Output of a DFT surrogate for real and hypothetical materials:

## ZrMn2O6 [P-31m, trigonal]
ML-r2SCAN results
estimated band gap: 2.27 eV

## Mn4P6ON12 [I-43m, cubic]
ML-r2SCAN results
ε_∞: 4.38

## Ba5Bi3 [P63/mcm], (11-20) surface
ML-r2SCAN results
electron work function: 2.52 eV

## GeTe3Mo3As2Se17 [Pbcm, orthorhombic]
ML-r²SCAN and r²SCAN+rVV10 results
ε(0): 12.3